A machine-learned model estimated all of the following values to approximate the stated functional; they are not calculations or measurements. Some random noise has been added.

We consider the O_i defect at the interface between Nb and SiGe(110) (remark: an idealized interface), for which the ML-predicted r²SCAN segregation energy is about -1.4 eV.
Property: pairing energy (> 0 is attractive) for neutral pair from neutral constituents; system: a vacancy of Zn next to B on Zn's site in cubic ZnTe; ML-predicted HSE06 value: 2.1 eV.
For the segregation energy of the RhTe2/Ge(110) interface with an interstitial oxygen atom (remark: an idealized interface), ML-predicted r²SCAN yields about 0.2 eV.
The energy of segregation (dopant at the optimal interface site minus dopant in the semiconductor) obtained with ML-predicted r²SCAN for nitrogen on the Ge sublattice at the boundary between Ge(111) and a film of Zr (hcp) (remark: an idealized interface) is -4.3 eV.
System: interstitial titanium at the interface that Si(001) forms with CuTe (remark: an idealized interface); functional: ML-predicted r²SCAN; bulk-to-interface segregation energy: about -0.8 eV.
Modelling Ta on Ge's site next to interstitial Ru in zinc-blende SiGe (F-43m, an ordered alloy) with ML-predicted HSE06, one finds that the binding energy (positive if they attract) (between neutral defects) is 1.5 eV.
As for the $\mathrm{Al_{i}}$-$\mathrm{Au_{Si}}$ complex in HfSiO$_{4}$ (hafnium silicate) (No. 141), the E$_{b}$ (neutral pair from neutral constituents, positive means attraction) with ML-predicted HSE06 comes out at about 7.5 eV.
Entry for vanadium substituting for silicon adjacent to chromium substituting for germanium in zinc-blende Si0.5Ge0.5 (F-43m, alloy in an ordered configuration): ML-predicted HSE06 pairing energy for neutral pair from neutral constituents (energy released on pairing) = about 2.61 eV.
Our ML-predicted r²SCAN estimate of the relaxed work of separation (impurity left on the energetically preferred surface) for the Cd(0001)/FeSi-structured RhSi(001) interface with an amount of hydrogen equivalent to 0.80 ML (remark: not checked against measurements) is about 0.61 J m⁻².
If you need the dopant segregation energy (best interface site relative to the semiconductor interior, negative if the interface is preferred) for one nitrogen atom in place of a host Ge atom at the buried interface of ScGe (CrB type)-covered Ge(001) (remark: an idealized interface), ML-predicted r²SCAN gives -3.4 eV.
Property: binding energy Eb (positive means attraction) for neutral defects; system: the N-O pair (N_Te–Oᵢ) in Cd1 Te1; ML-predicted HSE06 value: 1.0 eV.
ML-predicted HSE06 E_bind for neutral pair from neutral constituents (positive if bound) for W_i–Cu_Si in elemental silicon-I: 2.4 eV.
The ML-predicted HSE06 pair binding energy for neutral defects (> 0 is attractive) for a Na_i-P_W pair in 2H-WSe2 is about 1.3 eV.
